# Neural-network predictions (not first-principles results)

ML-DFT-r2SCAN run on LaO₉V₃ (space group P1̄) finished: splitting between the lowest and second-lowest conduction bands = 0.0 eV
ML-r²SCAN+rVV10 run on AsBa₂SbZn (space group P2₁/m) finished: splitting between the lowest and second-lowest conduction bands = 0.0 eV
ML-DFT-r2SCAN run on GaLiSSe (space group Cc) finished: splitting between the lowest and second-lowest conduction bands = 0.6 eV
ML-DFT-r2SCAN run on F₄PbTl₂ (space group I4/mmm) finished: splitting between the lowest and second-lowest conduction bands = 0.5 eV
ML-r²SCAN+rVV10 run on Tl2SeI4 (space group I4/mmm) finished: splitting between the lowest and second-lowest conduction bands = 0.7 eV
ML-r²SCAN+rVV10 run on Cs₃LaS₆Y₂ (space group C2/m) finished: splitting between the lowest and second-lowest conduction bands = 0.4 eV
ML-DFT-r2SCAN run on BaC₄Mg₃O₁₂ (space group R32) finished: splitting between the lowest and second-lowest conduction bands = 0.2 eV
ML-DFT-r2SCAN run on AsNd₃O₃ (space group C2/m) finished: splitting between the lowest and second-lowest conduction bands = 0.1 eV